# Properties predicted by machine learning for real and hypothetical materials (not first-principles results)

rhombohedral InHf3N5 [R-3m] by ML-r2SCAN meta-GGA => r2SCAN electronic dielectric constant 8.1
tetragonal Ba4Hf3S10 [I4/mmm] by ML-HSE06, on the structure from r2SCAN+rVV10 => ε∞ (HSE06) 6.57
orthorhombic PbMg11Zn24O36 [Fmm2] by ML-HSE06 hybrid DFT => ion-clamped dielectric constant 3.65
tetragonal Cu2CdSiSe4 [I-42m] by ML-r2SCAN meta-GGA => r2SCAN electronic dielectric constant 8.5
cubic Fr3Cs2Cl5 [Pm-3m] by ML-r2SCAN and r2SCAN+rVV10 => ion-clamped dielectric constant 2.48
NbGa27As28 [Fmm2] by ML-r2SCAN meta-GGA => ion-clamped dielectric constant 12.2
Mg2Be2SiSn3As8 [P21/m] by ML-r2SCAN meta-GGA => r2SCAN electronic dielectric constant 11.0
triclinic zirconium fluoride (ZrF4) [P-1] by ML-HSE06 hybrid DFT => ion-clamped dielectric constant 2.58
monoclinic K2MgZrSe3S [Cm] by ML-r2SCAN meta-GGA => r2SCAN electronic dielectric constant 5.68
hexagonal NaBaAs [P-62m] by ML-r2SCAN and r2SCAN+rVV10 => ion-clamped dielectric constant 7.91
Sr2ThZrCd2O8 [P-1] by ML-r2SCAN meta-GGA => ion-clamped dielectric constant 4.18
monoclinic Sc3AsO6 [P21/c] by ML-r2SCAN and r2SCAN+rVV10 => ion-clamped dielectric constant 4.84
Ga2Ti2S7 [I4/m] by ML-r2SCAN meta-GGA => r2SCAN electronic dielectric constant 10.1
pyrochlore gadolinium hafnate by ML-HSE06 hybrid DFT => ion-clamped dielectric constant 4.05
Ca2AsH [P21/c] by ML-r2SCAN meta-GGA => r2SCAN electronic dielectric constant 6.86
rhombohedral Ga2OSe2 [R-3m] by ML-PBEsol+U => ion-clamped dielectric constant 6.33